In Te0.9Se0.1, ML-estimated shear modulus μ is 16.9 GPa.
In Fd-3m Ti2Al18Pt3, ML-estimated shear modulus μ is 64 GPa.